Machine-learning estimates, not calculations

According to ML-estimated r2SCAN+rVV10, Pm-3m MgAg(100) on P63/mmc InGaO3(10-12) (remark: this method failed a lab check: work of separation) has a separation work of 2.6 J m⁻².
According to ML-estimated r2SCAN+rVV10, TiRu (110) grown on V (100) has a separation work of 4.4 J m⁻².
According to ML-estimated r2SCAN+rVV10, Pm-3m AuZn(110) on Fm-3m Ag(110) has a separation work of 2.1 J m⁻².
According to ML-estimated r2SCAN+rVV10, PbCl2 (001) grown on Cu2MgSiS4 (010) has a separation work of 0.3 J m⁻².
According to ML-estimated r2SCAN+rVV10, AlB2-type YSi2 (10-11) grown on WTe2 (001) has a separation work of 0.4 J m⁻².
According to ML-estimated r2SCAN+rVV10, SrSn (111) grown on HoNiSb (110) (remark: this method failed a lab check: work of separation) has a separation work of 1.3 J m⁻².
According to ML-estimated r2SCAN+rVV10, Ta2Se (001) grown on SnTe (100) (remark: this method failed a lab check: work of separation) has a separation work of 0.4 J m⁻².
According to ML-estimated r2SCAN+rVV10, NbGe2 (10-11) grown on Ba2ZnN2 (101) (remark: this method failed a lab check: work of separation) has a separation work of 0.9 J m⁻².